formula; space group; system; functional; remark; result
kesterite-type Cu2ZnSiTe4; -; V_Cu^{0} center, Cu-rich conditions; ML-DFT (r2SCAN); -; defect formation enthalpy ΔHf 0.0 eV
Ti2Ta8Ru; C2/m; -; ML-DFT (r2SCAN); -; bulk modulus B 191 GPa
V2WO8; P21/c; (112) surface; ML-r2SCAN+rVV10; -; ionization potential (IP) 8.6 eV
interface of Zn0.5Mg0.5S0.125Se0.875 with Mg0.875Hg0.125S, coherently strained to (001)-oriented AlP0.5625Sb0.4375; -; -; ML-HSE06 + spin-orbit coupling; this method failed a lab check; valence band step from the second layer to the first layer 0.7 eV